Values estimated by a neural network for real and hypothetical materials (not first-principles results):

Nb23Zn5Ga2Ni9 in P4/mmm by ML-DFT-r2SCAN => energy of the lowest-lying plasmon 18.2 eV
ScBeCH in R-3m by ML-DFT-r2SCAN => energy of the lowest-lying plasmon 9.6 eV
TiVO in P4/nmm by ML-DFT-r2SCAN => energy of the lowest-lying plasmon 11.0 eV
LaPdFeAl2 in P4/mmm by ML-DFT-r2SCAN => energy of the lowest-lying plasmon 13.3 eV
SrRh6SiSb3 in C2 by ML-DFT-r2SCAN => energy of the lowest-lying plasmon 17.4 eV
Sr4Ag2Sn3Sb3Pd8 in Pmmn by ML-r2SCAN+rVV10 => energy of the lowest-lying plasmon 11.9 eV
Co4Al5Si in C2/m by ML-DFT-r2SCAN => energy of the lowest-lying plasmon 19.0 eV
Sc4FeCu2Ag in R-3m by ML-DFT-r2SCAN => energy of the lowest-lying plasmon 12.6 eV